Estimated by a model fitted to DFT

| Formula | Functional | Remark | Result |
|---|---|---|---|
| Bi2GeTe4(0001)/RbLaSe2(0001) | ML-predicted r2SCAN+rVV10 | - | work of interfacial separation 0.2 J/m2 |
| trinickel silicide (111)/copper(110) | ML-predicted r2SCAN+rVV10 | - | work of interfacial separation 3.3 J/m2 |
| Pd3B(010)/SrPd5(0001) | ML-predicted r2SCAN+rVV10 | - | work of interfacial separation 2.9 J/m2 |
| Amm2 BaTiO3(010) on Fm-3m SrF2(110) | ML-predicted r2SCAN+rVV10 | - | work of interfacial separation 0.9 J/m2 |
| Ti3InN(110)/Nb3Si2(110) | ML-predicted r2SCAN+rVV10 | - | work of interfacial separation 4.3 J/m2 |
| trinickel silicide (110)/zinc thioaluminate (110) | ML-predicted r2SCAN+rVV10 | this method failed a lab check: work of separation | work of interfacial separation 2.1 J/m2 |
| lead(001) on TiSi-terminated pentatitanium trisilicide (10−11) | ML-predicted r2SCAN+rVV10 | this method has passed no lab check, and failed one on pairs that react | work of separation (WoS) 1.7 J/m2 |
| silicon(100)/potassium magnesium hydride (100) | ML-predicted r2SCAN+rVV10 | - | work of interfacial separation 1.3 J/m2 |